{"compound": "amorphous Al₀.₆₅Si₀.₂₇Ti₀.₀₈O₁.₆₇₅", "method": "ML-r2SCAN+rVV10", "remark": "a learned potential made the glass", "⟨CN_cation⟩": 4.47}
{"compound": "amorphous Hf₀.₄₄Ti₀.₂₉La₀.₂₇O₁.₈₆₅", "method": "ML-r2SCAN+rVV10", "remark": "a learned potential made the glass", "⟨CN_cation⟩": 6.40}